ML estimates for materials that may not exist:

Lu3Dy3O8F2 (P213, cubic), (100) surface plane by ML-r²SCAN (remark: 4f levels left out) -> ionization potential 5.1 eV
Ga2SbTe4Cl7 (P21/c, monoclinic) by ML-r²SCAN -> electronic contribution to the dielectric constant from r2SCAN 5.0